Estimated by a model fitted to DFT

Crystal & Space group & Case & Functional & Remark & Result \\
\hline
3C-SiC & - & Cl on C's site next to interstitial O & ML-predicted HSE06 & shallow levels aren't counted & transition level above valence band (+2/+1) 1.48 eV \\
monoclinic ZrO2 & P21/c & complex of N substituting for O and an O interstitial & ML-predicted HSE06 & shallow levels aren't counted & -1/-3 charge-state transition energy above the VBM 2.89 eV \\
alpha-Al2O3 & R-3c & Si_O substitutional defect with the Se-on-O substitution as its nearest neighbour & surrogate HSE06 & shallow levels aren't counted & energy of the +2/+1 transition above the valence band top 3.27 eV \\
bixbyite In2O3 & - & N on O's site next to Ti on In's site & ML-predicted HSE06 & shallow levels aren't counted & +4/+3 level relative to the VBM 0.88 eV \\